Machine-learning estimates, not calculations

* diamond cubic silicon, complex formed by a substitutional aluminum impurity and a substitutional zinc impurity: ML-HSE06 binding energy (neutral defects, energy cost of separating the pair) 1.17 eV